According to an ML model of a dielectric-dependent hybrid with spin–orbit coupling, the LaAlO3/AgSbO3 heterojunction grown on SrTiO3(001) (remark: this method failed a lab check) has an electron barrier from the first layer into the second of -3.80 eV.
At the ML-r2SCAN+rVV10 level, Sr and Zn on each other's sites in ZnSrSe2 [P-4m2] (charge: 0) shows an energy to exchange two nearby atoms of 1.38 eV.
According to ML-DFT-r2SCAN, HfSn/HfO2 (remark: a learned potential made the glass; this method failed a lab check) has an effective work function of 3.62 eV.
According to ML-DFT-r2SCAN, an Al2Ru3Sb2(011) slab [Immm] has a work function of 4.61 eV.
According to ML-r2SCAN+rVV10, a VCl(100) slab [C2/m] has an ionization energy of 4.66 eV.
According to ML-r2SCAN with HSE06 band edges, a TiSi2 contact to GaN(000-1) (remark: this method failed a lab check) has an electron barrier of 0.56 eV.
At the ML-r2SCAN, quasi-harmonic to first order level, TaNiAl [F-43m] shows a mean linear thermal expansion at 300 K by r2SCAN of 6.3 10⁻⁶/K.
According to ML-r2SCAN+rVV10, a CuP2TeO8(001) slab [P21/m] has an ionization energy of 7.75 eV.
According to ML-DFT-r2SCAN, an AuIr3(010) slab [Imm2] has a surface energy of 1.63 J/m2.
According to ML-r2SCAN+rVV10, Pt(111)/ZnTiO3(0001) (remark: this method failed a lab check) has a work of separation of 1.13 J/m².
According to ML-DFT-r2SCAN, a neutral Cr vacancy in Ba3CrP3 [P63/m] (Cr-rich) has a defect formation energy of 1.88 eV.
According to ML-r2SCAN+rVV10, H42C30IBrO2 [P1] has an estimated band gap of 3.41 eV.
According to ML-DFT-r2SCAN, a Cu12Y4Ba8O27(131) slab [C2/m] has a work function of 4.19 eV.
At the ML-DFT-r2SCAN level, an AuGd3O6(11-1) slab [P2/c] shows a surface energy of 0.93 J/m2.
At the ML-DFT-r2SCAN level, Ga3RuHf2 [P63/mmc] shows a plasma frequency of 2.97 eV.
According to ML-DFT-r2SCAN, YNbGa2AsO2 [Cm] has an energy of formation of -1.77 eV/atom.